Machine-learning estimates, not calculations

With surrogate r2SCAN+rVV10, we obtain for Fm-3m Rb2TeCl6(111) on P-3m1 MgCl2(0001) an ideal work of separation of 0.2 J/m2.

Calculations on HgIn(01-12) on top of Pd3Sn(111) with surrogate r2SCAN+rVV10 yield an ideal work of separation of 2 J/m2.